Estimates, from a fitted model

# ML-estimated atomic volume [Å³/atom]; ML-estimated incompressibility [GPa]; ML-estimated thermal conductivity λ [W/(m K)]; ML-estimated thermal expansion coefficient [ppm/°C]; ML-estimated maximum zone-centre phonon frequency [wavenumbers]
CCsFNiS3 | 23 19 1.3 23.5 1281
Be2La2S7Si | 21 63 1.5 11.4 647
AuCl4Cu | 24 17 1.3 23.2 376
Ag9As7La2Pt3 | 19.1 90 6.1 16.6 218
CdCuF4H8O4 (P-1) | 9.4 34 2.0 17.6 2816
B4Fe3Sn | 9.6 200 14 11.1 788
LaEu2SbO6 (Fm-3m) | 15.2 120 2.5 9.2 617
Ce3Eu2Ga2Bi3O15 | 14.5 110 1.8 9.7 695
CaO4Tm2 | 13.5 120 2.3 10.9 646
rubidium magnesium hydride (P21/c) | 14.8 30 4.4 20.4 1162
B12CdCl2H8N4S2 | 12.6 21 2.3 21.4 3067
CaH2O5Se (C2/c) | 11.5 53 1.9 16.8 2197
PtF | 14.4 80 30 13.2 421
Ge6Rh6Tb | 15.6 170 11 10.0 308
C4H3FN2 | 10.2 13 2.7 29.6 3297
Ag2Be2F7Li | 11.8 55 1.1 19.7 887
B13Lu4Ni | 10.2 180 26 7.4 1008
C14H20Cl2Cu3S4O12 | 10.9 17 1.8 21.4 3430
B15BaO30Rb7Tm2 | 14.4 38 1.8 18.4 1510
Nb3Cu5 | 14.1 160 50 11.4 245
Gd4InPS9 (P43212) | 22 64 0.9 12.0 449
Co7Ge5Ru3Sc3 | 13.8 180 8 10.8 327
silver trifluoride | 13.8 21 2.3 24.5 561
Cr2NiO15P5 | 12.2 70 4.3 8.0 1242
ILa4NO8 | 16.6 90 1.4 14.5 983
As2O15S4Ti | 14.0 21 2.2 17.4 1221
KMn4O12V3 | 12.7 90 2.5 9.8 887
Nd4Os6Te5.7Se13.3 (I23) | 23 66 2.8 10.8 239
F6KRb2Yb | 19.2 37 1.7 20.0 448
C3In2 | 15.1 90 21 10.9 1237
AsFH5NO3 | 9.5 21 1.1 25.7 2943
BaErCuAs3 | 24 61 3.4 14.2 211